At the ML-r²SCAN level, Ba5NiAu [P21/m] shows a formation energy from the elements of -0.19 eV per atom.